Properties predicted by machine learning for materials that may not exist (not simulated directly).

Compound  Theory  Remark  Electron Schottky barrier [eV]
film of WC(10-10) on LaSF(001), fit 2  ML-r2SCAN+rVV10 with HSE06 band edges  this method failed a lab check  0.03
film of TiN(100) on ZnSiO<sub>3</sub>(110)  ML-r2SCAN+rVV10 with HSE06 band edges  this method failed a lab check  1.27
film of Ba<sub>2</sub>Nb<sub>5</sub>O<sub>9</sub>(001) on tetragonal ZrO<sub>2</sub>(101)  ML-r2SCAN+rVV10 with HSE06 band edges  this method failed a lab check  0.97
film of hexagonal NbN(10-10) on TaBO<sub>4</sub>(110)  ML-r2SCAN+rVV10 with HSE06 band edges  this method failed a lab check  2.11
Fm-3m Cu(100) on C2/c LiTa3O8(110)  ML-r2SCAN+rVV10 with HSE06 band edges  this method failed a lab check  0.46
Pm-3m TmMg(110) on P4/nmm SnO(001)  ML-r2SCAN+rVV10 with HSE06 band edges  this method failed a lab check; 4f levels left out  -0.21
Fm-3m Au(100) on P21/c Ag2SiS3(001)  ML-r2SCAN+rVV10 with HSE06 band edges  this method failed a lab check  1.31
film of HoHg(110) on TiO<sub>2</sub>(100) (P4<sub>2</sub>/mnm)  ML-r2SCAN+rVV10 with HSE06 band edges  this method failed a lab check; 4f levels left out  0.45
R-3m B13C2(01-12) on Cm ScAl3N4(010) [wurtzite (11-20)]  ML-r2SCAN+rVV10 with HSE06 band edges  this method failed a lab check  2.30
film of Zn(0001) on ZnSiO<sub>3</sub>(100)  ML-r2SCAN+rVV10 with HSE06 band edges  this method failed a lab check  2.03
Fm-3m NdSe(100) on Fm-3m K2Te(110), fit 2  ML-r2SCAN+rVV10 with HSE06 band edges  this method failed a lab check; 4f levels left out  0.39
Pm-3n Nb3Au(100) on P-43m Cu3NbS4(110), fit 3  ML-r2SCAN+rVV10 with HSE06 band edges  this method failed a lab check  0.90